Within ML-r²SCAN, CdZn2Te3 (Cc) is found to have an ε_∞ of 7.74.
K3MgNi2F16 (C2/c) was studied in ML-HSE06, where its ε_∞ equals 2.45.